Calculated results with some random noise added

| Formula | Space group | System | Method | Remark | Result |
|---|---|---|---|---|---|
| 4H-SiC | P63mc | Cl on C's site next to interstitial F | approximate HSE06 | - | E_b for (Cl_C–F_i)[2+] formed from Cl_C[3+] + F_i[-] (energy cost of separating the pair) 1.98 eV |
| monoclinic hafnium(IV) oxide | P2_1/c | Si–Zr complex (Si_Hf–Zr_Hf) | approximate HSE06 | - | E_b for (Si_Hf–Zr_Hf)[-] formed from Si_Hf[-] + Zr_Hf[0] (energy cost of separating the pair) 0.01 eV |
| hafnium zirconate | Pc | Sc–Sr complex (Sc_Hf–Sr_Hf), modeled as an ordered alloy | approximate HSE06 | - | E_b for neutral defects (energy cost of separating the pair) -0.07 eV |
| zinc-blende GaAs | F-43m | S on As's site next to a vacancy of As | approximate HSE06 | the host may rearrange around S_As–v_As(0); S_As–v_As can rearrange into a lower defect; v_As can rearrange into a lower defect | E_b for E_F at midgap (energy cost of separating the pair) 0.03 eV |